ML-r2SCAN gives a (101) slab of Cs₂Ag₂HgZn₃As₄S₁₂ (P1) an E_surf of 0.28 J m⁻².

ML-r2SCAN gives the (001) surface of La2Zn3 (Immm) an E_surf of 0.82 J m⁻².

ML-r2SCAN+rVV10 predicts that the (331) surface of PbLu2S4 (Fd-3m) has an E_surf of 0.76 J m⁻².

ML-r2SCAN predicts that a (001) slab of Cs₄GaAlIn₄ (C2/c) has an E_surf of 0.20 J m⁻².

ML-r2SCAN gives a (116) slab of CaNi₂Zn₅ (Immm) an E_surf of 1.09 J m⁻².

ML-r2SCAN predicts that a (201) slab of Pb₄S₇ (C2) has an E_surf of 0.25 J m⁻².

ML-r2SCAN gives a (211) slab of Ba₄GeSe₂ (I4₁/amd) an E_surf of 0.45 J m⁻².

ML-r2SCAN gives the (100) surface of Y7Zr14TaBe15Si (Imm2) an E_surf of 1.66 J m⁻².

ML-r2SCAN predicts that a (011̄1) slab of Zn₅SiSn₇Mo₄ (P3) has an E_surf of 1.05 J m⁻².

ML-r2SCAN predicts that a (101̄2) slab of Al₃CuGeSe₇ (P6₃) has an E_surf of 0.47 J m⁻².

ML-r2SCAN predicts that a (001) slab of TaGeSi (Cmcm) has an E_surf of 1.67 J m⁻².

ML-r2SCAN predicts that a (311) slab of Pt₃PbSn₅ (Cmce) has an E_surf of 0.69 J m⁻².

ML-PBEsol gives the (110) surface of ScRuGa5 (P4/mmm) an E_surf of 1.37 J m⁻².

ML-r2SCAN gives the (321) surface of RaIn (Pm-3m) an E_surf of 0.48 J m⁻².

ML-r2SCAN predicts that a (110) slab of CaYMg (I4mm) has an E_surf of 0.74 J m⁻².

ML-PBEsol predicts that the (331) surface of Nb2CrFe (Fm-3m) has an E_surf of 2.99 J m⁻².